Crystal	Space group	Theory	Mass per unit volume [g/cc]
AgLi8Zn4Si3Te8Se8	C2	ML-r2SCAN+rVV10	4.40